Estimates, from a fitted model

# ML-estimated formation enthalpy per atom [eV per atom]; ML-estimated thermal expansion coefficient α [ppm/°C]; ML-estimated bulk modulus [GPa]; ML-estimated Debye temperature [K]; ML-estimated average volume per atom [Å³ per atom]
CuInSi2 | 0.02, 13.7, 90, 324, 17.81
Co8Sc3Sn4 | -0.41, 12.4, 140, 379, 14.90
Co10Cs2O17Rb2 | -1.38, 14.9, 80, 340, 13.77
GaSe3 | -0.48, 16.2, 23, 195, 25.7
F-43m InTe8Zr4 | -0.97, 12.3, 41, 181, 30.2
CdHf | -0.13, 12.8, 90, 235, 21.0
Fe4O12Ti3 | -2.46, 8.6, 190, 606, 10.69
TmSbI6 | -0.86, 27.4, 12, 111, 42.2